ML estimates (not first-principles results)

[ML-DFT-r2SCAN] Ag2 Ca1 S1 Se3 Ti1 (Pc, No. 7): electronic permittivity by r2SCAN = 7.5
[ML-r2SCAN and r2SCAN+rVV10] Ac2 Se2 Te1 (P3̄m1, No. 164): electronic permittivity = 6.4